Estimates for ideal, clean interfaces

ML-estimated r2SCAN+rVV10 predicts that the Ru(0001)/SrV2O6(001) interface (remark: this method failed a lab check: work of separation) has a work of separation of 1.54 J/m². ML-estimated r2SCAN+rVV10 gives the K3Sb(0001)/Ba2CaWO6(101) interface a work of separation of 1.21 J/m². ML-estimated r2SCAN+rVV10 predicts that the CuAl2(110)/BaMg2Bi2(0001) interface (remark: this method failed a lab check: work of separation) has a work of separation of 1.38 J/m². ML-estimated r2SCAN+rVV10 predicts that Pm-3m Cu3Au(111) on Fd-3m Ge(111) (remark: this method failed a lab check: work of separation) has a work of separation of 2.23 J/m². ML-estimated r2SCAN+rVV10 predicts that Ir(111) on TaC(001) (rock salt type) (remark: this method has passed no lab check, and failed one on pairs that react) has a work of separation of 3.62 J/m². ML-estimated r2SCAN+rVV10 gives the KZnF3(100)/Ga2AsP(100) [zincblende (110)] interface a work of separation of 0.82 J/m². ML-estimated r2SCAN+rVV10 gives Co(0001) on CoSi(110) (FeSi type) (remark: this method has passed no lab check, and failed one on pairs that react) a work of separation of 3.6 J/m². ML-estimated r2SCAN+rVV10 predicts that the SrMg2Bi2(10-11)/hexagonal BN(0001) interface has a work of separation of 0.29 J/m². ML-estimated r2SCAN+rVV10 gives the Cu2ZnGeSe4(001)/SrTiN2(001) interface a work of separation of 1.11 J/m². ML-estimated r2SCAN+rVV10 predicts that Pm-3m HfIr3(110) on Im-3m Li(100) has a work of separation of 3.33 J/m². ML-estimated r2SCAN+rVV10 gives the FeNi3(111)/SrSn2As2(0001) interface a work of separation of 1.73 J/m². ML-estimated r2SCAN+rVV10 predicts that the TiH2(101)/SrCaSn(100) interface (remark: this method failed a lab check: work of separation) has a work of separation of 0.85 J/m². ML-estimated r2SCAN+rVV10 gives the WSi2(001)/ZrOS(110) interface (remark: this method failed a lab check: work of separation) a work of separation of 1.29 J/m². ML-estimated r2SCAN+rVV10 predicts that the Nb2B3(010)/MgMoO4(110) interface (remark: this method failed a lab check: work of separation) has a work of separation of 1.81 J/m². ML-estimated r2SCAN+rVV10 gives P63/mmc Ti2AlC(0001) on P63/mmc Ti(10-11) a work of separation of 4.34 J/m². ML-estimated r2SCAN+rVV10 gives Fm-3m Pd(110) on Im-3m K(110) a work of separation of 1.5 J/m². ML-estimated r2SCAN+rVV10 predicts that the TaB(010)/ScPO4(110) interface (remark: this method failed a lab check: work of separation) has a work of separation of 1.86 J/m². ML-estimated r2SCAN+rVV10 gives the Fe4N(100)/CsH(110) interface (remark: this method failed a lab check: work of separation) a work of separation of 0.64 J/m². ML-estimated r2SCAN+rVV10 gives Pnnm CuSe2(001) on P-31c Ti3O(10-10) a work of separation of 3.95 J/m². ML-estimated r2SCAN+rVV10 gives the YPd3(111)/Bi(0001) interface a work of separation of 1.53 J/m². ML-estimated r2SCAN+rVV10 predicts that C2/m Ti8Se3(20-1) on Fm-3m Al(110) has a work of separation of 3.52 J/m². ML-estimated r2SCAN+rVV10 gives the CaP(10-10)/SrNb2O6(010) interface a work of separation of 1.2 J/m². ML-estimated r2SCAN+rVV10 gives Co(0001) on O-ended PtCoO2(0001) (delafossite structure) (remark: this method has passed no lab check, and failed one on pairs that react) a work of separation of 3.39 J/m². ML-estimated r2SCAN+rVV10 gives the SrH2(001)/hexagonal ZnS(0001)A interface a work of separation of 0.83 J/m². ML-estimated r2SCAN+rVV10 gives the SrTl(111)/Al(110) interface a work of separation of 1.38 J/m². ML-estimated r2SCAN+rVV10 predicts that the Ti3AlC(100)/TiRu(100) interface has a work of separation of 6.19 J/m². ML-estimated r2SCAN+rVV10 gives the Y2O3(110)/YAlO3(100) interface a work of separation of 1.89 J/m². ML-estimated r2SCAN+rVV10 gives P42/mnm SnO2(100) on P-3m1 SnSe2(0001) a work of separation of 0.29 J/m². ML-estimated r2SCAN+rVV10 predicts that Fm-3m Co(111) on Pnma IrSi(011) has a work of separation of 3.58 J/m². ML-estimated r2SCAN+rVV10 predicts that the ScPd3(110)/CuScO2(11-22) interface (remark: this method failed a lab check: work of separation) has a work of separation of 2.44 J/m². ML-estimated r2SCAN+rVV10 predicts that the PdGe(101)/ZrNi3(10-10) interface has a work of separation of 3.36 J/m². ML-estimated r2SCAN+rVV10 predicts that the ScSi(010)/VIr3(100) interface has a work of separation of 4.78 J/m².